Surrogate-model predictions for real and hypothetical materials (not first-principles results)

Within ML-r²SCAN, Sc2AgGe (P21/m) is found to have an opaque-surface solar absorptance α$_{sol}$ of 49.4 %.